Surrogate-model predictions

Task: estimate the surrogate r2SCAN+rVV10 result for R-3 YI3(0001) on I41/a CaMoO4(112).
Answer: work of interfacial separation 0.2 J m⁻²